Machine-learning estimates, not calculations

| Compound | Theory | Separation work [J/m^2] |
|---|---|---|
| Fd-3m LuIr2(100) on Pm-3m YZn(100) | ML-predicted r2SCAN+rVV10 | 4.12 |